Output of a DFT surrogate for known or invented materials.

| Crystal | Space group | Method | Static k value |
|---|---|---|---|
| BC2P | I-42d | ML-DFT (r2SCAN) | 9.6 |
| AgSO3Cl | C2/m | ML-r²SCANh | 6.21 |
| Mg2HfZrO6 (magnesium hafnium zirconium oxide) | R3 | ML-DFT (r2SCAN) | 17.4 |
| TiVI3 (titanium vanadium iodide) | P63/mmc | ML-r²SCAN+U+rVV10 and HSE06 | 6.6 |
| FrY2CuS4 (francium yttrium copper sulfide) | Cmcm | ML-DFT (r2SCAN) | 13.7 |
| TiSO4 | I41md | ML-PBEsol+U | 50.6 |
| Sn3FeCs4C12N12 | C2/c | ML-DFT (r2SCAN) | 7.7 |
| lanthanum oxybromide | P4/nmm | ML-DFT (r2SCAN) | 14.3 |
| Ba4La6O13 (barium lanthanum oxide) | Iba2 | ML-DFT (r2SCAN) | 24.3 |
| BAlSb2 | P-4m2 | ML-r²SCAN and r²SCAN+rVV10 | 13.2 |
| In2Ag2S3Se | P-3 | ML-r²SCAN and r²SCAN+rVV10 | 10.7 |
| ZnCd2Te3 (zinc cadmium telluride) | Cc | ML-r²SCANh | 10.0 |
| KSbS2 | C2/c | ML-r²SCAN+rVV10 | 14.2 |
| In2HgTeSe3 | P1 | ML-r²SCAN and r²SCAN+rVV10 | 13.3 |
| Mg2ZnAs2O8 | C2/m | ML-r²SCAN and HSE06 | 8.8 |
| KRbBaPbO4 | P-1 | ML-DFT (r2SCAN) | 11.1 |
| Ru4NiZn2MgO12 | C2/c | ML-DFT (r2SCAN) | 14.6 |
| ScTaNbO6 (scandium tantalum niobium oxide) | P42nm | ML-r²SCAN and HSE06 | 39.5 |
| Zn3Be2SiP2Se4 | Cm | ML-r²SCAN and r²SCAN+rVV10 | 9.3 |
| Mo4H6SrO6 | P21/c | ML-r²SCAN+U+rVV10 and HSE06 | 11.3 |
| ordered Hf0.5Zr0.5O2 | P-4m2 | ML-DFT (r2SCAN) | 74 |
| MgTe6O13 | R-3 | ML-DFT (r2SCAN) | 25.4 |
| ZnHfN2 | Cmcm | ML-DFT (r2SCAN) | 39.1 |
| GaAg2BO4 | I-4 | ML-hybrid DFT (HSE06) | 10.7 |